Machine-learning estimates, not calculations

## HfZrO4 in Pc, Re on Hf's site next to W on Hf's site, an ordered alloy
ML-estimated HSE06 results
energy released by the reaction Re_Hf(+1) + W_Hf(+1) → Re_Hf–W_Hf(+2): 0.08 eV

## rhombohedral LaAlO3, Mg on Al's site next to Nb on La's site
ML-HSE06 results
reaction energy gain for Mg_Al(+1) + Nb_La(+2) → Mg_Al–Nb_La(+3): 0.31 eV

## bixbyite Y2O3, interstitial N atom adjacent to the Sr_Y substitutional defect
ML-predicted HSE06 results
stabilization energy of the pair in Sr_Y(-1) + N_i(0) → Sr_Y–N_i(-1): 0.23 eV

## wurtzite GaN in P63mc, nearest-neighbor pair of an antimony atom occupying a gallium site and fluorine substituting for nitrogen
ML-estimated HSE06 results
binding energy (positive if they attract) (Fermi level at the conduction band's bottom): 1.75 eV

## 3C-SiC in F-43m, Te on Si's site next to a vacancy of C
ML-predicted HSE06 results
neutral-state association energy: 2.85 eV

## beta-Si3N4, Si monovacancy in the first coordination shell of Y occupying one Si site
ML-estimated HSE06 results
pair binding energy for a Fermi level at the conduction band's bottom: -0.86 eV

## HfO2 in Pca21, Sr on Hf's site next to interstitial Be
ML-predicted HSE06 results
E_B (neutral): 7.37 eV

## zinc-blende ZnS, single C atom replacing Zn and the Ti-on-Zn substitution side by side
ML-estimated HSE06 results
energy released by the reaction C_Zn(+2) + Ti_Zn(+1) → C_Zn–Ti_Zn(+3): -0.4 eV

## zinc-blende SiGe, La_Ge-Sn_Ge complex, an ordered alloy
ML-HSE06 results
fixed-charge binding energy for La_Ge(-1) + Sn_Ge(0) → La_Ge–Sn_Ge(-1): 0.02 eV

## fluorite CeO2, titanium on the cerium site beside scandium on the cerium site
ML-predicted HSE06 results
pair binding energy (Sc_Ce(+1) + Ti_Ce(0) → Sc_Ce–Ti_Ce(+1)): 0.67 eV

## zinc-blende CdTe, nearest-neighbour pair of a single Ga atom replacing Cd and substitutional Mg on the Cd site
estimated HSE06 results
neutral binding energy: 0.06 eV

## monoclinic ZrO2, Ba on Zr's site next to interstitial Cu
surrogate HSE06 results
reaction energy gain for Ba_Zr(+1) + Cu_i(+2) → Ba_Zr–Cu_i(+3): -0.08 eV

## diamond cubic Si, S_Si-Li_i complex
ML-HSE06 results
binding energy associated with S_Si(0) + Li_i(+1) + e⁻ → S_Si–Li_i(0): 0.78 eV

## bixbyite In2O3 in Ia-3, tungsten replacing an indium atom next to a beryllium atom at an interstitial site
ML-HSE06 results
defect-pair binding energy for W_In(+3) + Be_i(+2) + e⁻ → W_In–Be_i(+4): -1.17 eV

## alpha-SnO in P4/nmm, Be at an interstitial site directly beside the Be_i defect
ML-estimated HSE06 results
binding energy with the Fermi level at the valence band's top: -1.53 eV

## beta-Ga2O3 in C2/m, P on the O sublattice in the first coordination shell of Be at a site normally held by Ga
ML-predicted HSE06 results
binding energy associated with Be_Ga(-1) + P_O(+3) → Be_Ga–P_O(+2): 2.17 eV

## zircon-type HfSiO4, Sc on Si's site next to Si on Hf's site
surrogate HSE06 results
binding energy when E_F lies at mid-gap: 0.83 eV

## Si2N2O in Cmc21, nearest-neighbor pair of the Si vacancy and a Hf_Si substitution
ML-predicted HSE06 results
binding energy (positive if they attract) (Hf_Si(0) + v_Si(0) → Hf_Si–v_Si(0)): 1.66 eV

## CaF2 in Fm-3m, P replacing a Ca atom paired with a N interstitial
estimated HSE06 results
binding energy with pair and constituents neutral: 4.55 eV

## 2H-AlN, Ta_Al-Cl_i complex
ML-predicted HSE06 results
binding energy associated with Ta_Al(+2) + Cl_i(+1) → Ta_Al–Cl_i(+3): -0.9 eV

## rock-salt MgO, substitutional boron on the magnesium sublattice next to a nickel interstitial
ML-estimated HSE06 results
pair binding energy (B_Mg(-2) + Ni_i(0) → B_Mg–Ni_i(-2)): 2.22 eV

## InGaZnO4 in P2/m, one Si atom in place of a host In atom directly beside one Li atom in place of a host In atom, an ordered alloy
estimated HSE06 results
defect-pair binding energy for Li_In(-2) + Si_In(+1) → Li_In–Si_In(-1): 0.92 eV

## α-Al2O3, B_Al substitution paired with a Fe interstitial
ML-predicted HSE06 results
binding energy (positive if they attract) (Fermi level at mid-gap): 0.94 eV

## zinc-blende InP, arsenic replacing an indium atom next to substitutional gallium on the phosphorus sublattice
estimated HSE06 results
stabilization energy of the pair in As_In(0) + Ga_P(-1) → As_In–Ga_P(-1): 1.37 eV

## diamond-cubic Ge in Fd-3m, boron replacing a germanium atom paired with magnesium on the germanium site
estimated HSE06 results
binding energy, neutral complex from neutral partners: -0.39 eV

## cubic BN, Fe on B's site next to Se on N's site
ML-predicted HSE06 results
binding energy (positive if they attract) (Fe_B(+1) + Se_N(+1) → Fe_B–Se_N(+2)): -0.35 eV

## wurtzite ZnO in P63mc, B_Zn-Cd_Zn pair
ML-estimated HSE06 results
binding energy (positive if they attract) (B_Zn(+1) + Cd_Zn(+1) → B_Zn–Cd_Zn(+2)): -0.04 eV

## GaSb-I, Mo on Ga's site next to Zn on Ga's site
ML-predicted HSE06 results
stabilization energy of the pair in Mo_Ga(0) + Zn_Ga(-1) → Mo_Ga–Zn_Ga(-1): 0.03 eV

## cubic AlAs, nearest-neighbor pair of lanthanum replacing an aluminum atom and a Ba_Al substitution
ML-estimated HSE06 results
fixed-charge binding energy (q = 0): 0.15 eV

## rutile SnO2, Ca on Sn's site next to F on O's site
estimated HSE06 results
complex binding energy for total charge 0: 1.24 eV